Estimated by a model fitted to DFT

When Fe on Al's site next to Ti on Al's site in wurtzite AlN (space group P63mc) is calculated with surrogate HSE06 hybrid DFT (remark: shallow levels aren't counted), the transition level below conduction band (+1/0) is 3 eV.
We ran surrogate HSE06 hybrid DFT on the (Mo_{In} + Cᵢ) complex in bixbyite indium oxide (space group Ia-3, no. 206) (remark: shallow levels aren't counted) and found that its transition level below conduction band (+5/+3) is 1.62 eV.
When F on P's site next to interstitial O in zinc-blende GaP (space group F-43m) is calculated with ML-estimated HSE06 hybrid DFT (remark: shallow levels aren't counted), the transition level below conduction band (+2/+1) is 1.34 eV.
When a pair made of a zirconium atom occupying an aluminum lattice site and vanadium in an interstitial position in α-alumina is calculated with surrogate HSE06 hybrid DFT (remark: shallow levels aren't counted), the transition level below conduction band (0/-1) is 1.12 eV.